Estimated by a model fitted to DFT

Task: estimate the estimated r²SCAN+rVV10 result for Pm-3m TaIr3(110) on F-43m CdTe(110) (remark: this method failed a lab check: work of separation).
Answer: work of separation W_sep 2.18 J/m2

Task: estimate the estimated r²SCAN+rVV10 result for the Cmcm SrSn(001)/P6₃/mmc Tm(101̄1) interface.
Answer: work of separation W_sep 1.62 J/m2

Q: What does estimated r²SCAN+rVV10 give for the I4/mcm Zr₂Ni(211)/Cmcm TaB(010) interface?
A: The work of separation W_sep is 4.71 J/m2.

Q: What does estimated r²SCAN+rVV10 give for the P6₃/mmc Co(101̄0)/P6̄2m Pd₂Si(101̄0) interface?
A: The work of separation W_sep is 3.43 J/m2.

Q: What does estimated r²SCAN+rVV10 give for Im-3m Li(100) on P3121 AlAsO4(01-12) (remark: this method failed a lab check: work of separation)?
A: The work of separation W_sep is 2.98 J/m2.

Task: estimate the estimated r²SCAN+rVV10 result for the P4/mmm TaRu(101)/I4/mcm TiSb₂(110) interface.
Answer: work of separation W_sep 3.19 J/m2

Q: What does estimated r²SCAN+rVV10 give for the Pa3̄ CuS₂(110)/Pnma YScO₃(001) interface (remark: this method failed a lab check: work of separation)?
A: The work of separation W_sep is 1.38 J/m2.

Task: estimate the estimated r²SCAN+rVV10 result for W(110) on Sb2O3(100) (valentinite structure) (remark: this method failed a lab check: a work of adhesion's change between two substrates).
Answer: work of separation W_sep 0.88 J/m2

Q: What does estimated r²SCAN+rVV10 give for the P6₃mc CuI(112̄0)/P4₂/nmc HfO₂(001) interface?
A: The work of separation W_sep is 0.26 J/m2.

Task: estimate the estimated r²SCAN+rVV10 result for the P2₁/m ZrTe₃(001)/Fd3̄m MgAl₂O₄(110) interface (remark: this method failed a lab check: work of separation).
Answer: work of separation W_sep 0.41 J/m2

Task: estimate the estimated r²SCAN+rVV10 result for the Pm3̄m HoRh(111)/Fm3̄m PbF₂(111) interface (remark: this method failed a lab check: work of separation).
Answer: work of separation W_sep 1.73 J/m2

Q: What does estimated r²SCAN+rVV10 give for the Immm K₂PtS₂(001)/Cmc2₁ Gd₃GaO₆(110) interface?
A: The work of separation W_sep is 0.89 J/m2.

Task: estimate the estimated r²SCAN+rVV10 result for the Pm3̄m PrHg(110)/P6₃/mmc Tc(101̄0) interface.
Answer: work of separation W_sep 3.05 J/m2

Q: What does estimated r²SCAN+rVV10 give for the R3̄m Th₃N₄(011̄5)/R3̄m NaErS₂(0001) interface?
A: The work of separation W_sep is 0.61 J/m2.

Q: What does estimated r²SCAN+rVV10 give for the P6/mmm SrPd₅(112̄1)/P6₃/mmc Ti₂AlC(0001) interface?
A: The work of separation W_sep is 4.31 J/m2.

Task: estimate the estimated r²SCAN+rVV10 result for the Im3̄m Fe(110)/Fm3̄m TiN(100) interface.
Answer: work of separation W_sep 2.9 J/m2

Q: What does estimated r²SCAN+rVV10 give for Im-3m W(110) on Pmc21 ScAlN2(110) [wurtzite (10-10)] (remark: this method failed a lab check: work of separation)?
A: The work of separation W_sep is 2.59 J/m2.

Q: What does estimated r²SCAN+rVV10 give for the Pm3̄m NiAl(110)/P4/mmm BaNb₄O₆(001) interface?
A: The work of separation W_sep is 1.56 J/m2.

Q: What does estimated r²SCAN+rVV10 give for the Fd3̄m ZrMo₂(100)/P6₃/mmc Pt₂Si₃(101̄0) interface?
A: The work of separation W_sep is 4.31 J/m2.

Task: estimate the estimated r²SCAN+rVV10 result for the P6̄m2 ZrTe(101̄0)/Fm3̄m Pt(111) interface.
Answer: work of separation W_sep 1.76 J/m2

Task: estimate the estimated r²SCAN+rVV10 result for R-3c Ni3C(10-14) on Cmcm ScGe(111).
Answer: work of separation W_sep 3.35 J/m2

Q: What does estimated r²SCAN+rVV10 give for Pnma IrGe(001) on P63/mmc Os(10-10)?
A: The work of separation W_sep is 4.03 J/m2.

Q: What does estimated r²SCAN+rVV10 give for the Sr(001)/Ta₂B(101) (CuAl2 structure) interface (remark: this method has passed no lab check, and failed one on pairs that react)?
A: The work of separation W_sep is 1.87 J/m2.

Task: estimate the estimated r²SCAN+rVV10 result for the I4₁md TaAs(101)/P4/mmm CoPt(100) interface.
Answer: work of separation W_sep 4.16 J/m2

Task: estimate the estimated r²SCAN+rVV10 result for the I4/mcm Zr₂Si(001)/P4₂/mnm MgSb₂O₆(100) interface (remark: this method failed a lab check: work of separation).
Answer: work of separation W_sep 4.99 J/m2

Q: What does estimated r²SCAN+rVV10 give for the Pnnm FeP₂(101)/P3̄m1 MgBe₂N₂(101̄1) interface?
A: The work of separation W_sep is 0.93 J/m2.

Task: estimate the estimated r²SCAN+rVV10 result for P63/mmc Ti2AlN(10-10) on Fm-3m HfN(100).
Answer: work of separation W_sep 1.43 J/m2

Q: What does estimated r²SCAN+rVV10 give for the Im3̄m Nb(100)/Pnma SnS(100) interface (remark: this method failed a lab check: work of separation)?
A: The work of separation W_sep is 2.66 J/m2.

Q: What does estimated r²SCAN+rVV10 give for the Pm3̄m TbMg(110)/Pnma Co₂Si(100) interface?
A: The work of separation W_sep is 3.73 J/m2.

Task: estimate the estimated r²SCAN+rVV10 result for the Fm3̄m Cu(111)/Pna2₁ ZnCl₂(010) interface (remark: this method failed a lab check: work of separation).
Answer: work of separation W_sep 0.74 J/m2

Q: What does estimated r²SCAN+rVV10 give for the Cmc2₁ Ca₃Ti₂O₇(110)/F4̄3m ZnSe(110) interface?
A: The work of separation W_sep is 0.64 J/m2.

Task: estimate the estimated r²SCAN+rVV10 result for the Re(0001)/Ta₃N₅(011) (pseudobrookite structure) interface (remark: this method failed its lab check).
Answer: work of separation W_sep 2.07 J/m2